Properties predicted by machine learning for known or invented materials (not first-principles results).

amorphous SiO2/HfO2 with an oxide layer of 75% W and 25% Th was studied in ML-r²SCAN (remark: a learned potential made the glass; this method failed a lab check; the HfO2 is largely crystalline), where its threshold voltage shift equals -0.235 V.

amorphous SiO2/HfO2 with an oxide layer of 75% Zr and 25% Bi was studied in ML-r²SCAN (remark: a learned potential made the glass; this method failed a lab check; the HfO2 is largely crystalline), where its threshold voltage shift equals -0.282 V.

an amorphous SiO2/HfO2 gate stack with 50% B–50% Li oxide dipole layer was studied in ML-r²SCAN (remark: a learned potential made the glass; this method failed a lab check; the HfO2 is largely crystalline), where its threshold voltage shift equals -0.714 V.

Within ML-r²SCAN, an amorphous SiO2/HfO2 gate stack with 50% Mo–50% V oxide dipole layer (remark: a learned potential made the glass; this method failed a lab check; the HfO2 is largely crystalline) is found to have a threshold voltage shift of -0.246 V.

an amorphous SiO2/HfO2 gate stack with 75% Au–25% Sr oxide dipole layer was studied in ML-r²SCAN (remark: a learned potential made the glass; this method failed a lab check; the HfO2 is largely crystalline), where its threshold voltage shift equals -0.791 V.

an amorphous SiO2/HfO2 gate stack with 75% Th–25% Sm oxide dipole layer was studied in ML-r²SCAN (remark: a learned potential made the glass; this method failed a lab check; the HfO2 is largely crystalline), where its threshold voltage shift equals -0.405 V.

an amorphous SiO2/HfO2 gate stack with 75% Yb–25% Mo oxide dipole layer was studied in ML-r²SCAN (remark: a learned potential made the glass; this method failed a lab check; the HfO2 is largely crystalline), where its threshold voltage shift equals -0.145 V.

an amorphous SiO2/HfO2 gate stack with 75% Be–25% Ba oxide dipole layer was studied in ML-r²SCAN (remark: a learned potential made the glass; this method failed a lab check; the HfO2 is largely crystalline), where its threshold voltage shift equals -0.417 V.

an amorphous SiO2/HfO2 gate stack with 75% Sm–25% Tb oxide dipole layer was studied in ML-r²SCAN (remark: a learned potential made the glass; this method failed a lab check; the HfO2 is largely crystalline), where its threshold voltage shift equals -0.481 V.

Within ML-r²SCAN, amorphous SiO2/HfO2 with a dipole layer of Ga oxide (remark: a learned potential made the glass; this method failed a lab check; the HfO2 is largely crystalline) is found to have a threshold voltage shift of 0.134 V.

an amorphous SiO2/HfO2 gate stack with 75% B–25% U oxide dipole layer was studied in ML-r²SCAN (remark: a learned potential made the glass; this method failed a lab check; the HfO2 is largely crystalline), where its threshold voltage shift equals -0.265 V.

an amorphous SiO2/HfO2 gate stack with 75% La–25% Sr oxide dipole layer was studied in ML-r²SCAN (remark: a learned potential made the glass; this method failed a lab check; the HfO2 is largely crystalline), where its threshold voltage shift equals -0.815 V.

amorphous SiO2/HfO2 with an oxide layer of 75% V and 25% Dy was studied in ML-r²SCAN (remark: a learned potential made the glass; this method failed a lab check; the HfO2 is largely crystalline), where its threshold voltage shift equals -0.215 V.

Within ML-r²SCAN, amorphous SiO2/HfO2 with an oxide layer of 75% Sc and 25% Ba (remark: a learned potential made the glass; this method failed a lab check; the HfO2 is largely crystalline) is found to have a threshold voltage shift of -0.560 V.

amorphous SiO2/HfO2 with an oxide layer of 50% Th and 50% Sn was studied in ML-r²SCAN (remark: a learned potential made the glass; this method failed a lab check; the HfO2 is largely crystalline), where its threshold voltage shift equals -0.207 V.

Within ML-r²SCAN, amorphous SiO2/HfO2 with an oxide layer of 75% Ac and 25% Eu (remark: a learned potential made the glass; this method failed a lab check; the HfO2 is largely crystalline) is found to have a threshold voltage shift of -0.587 V.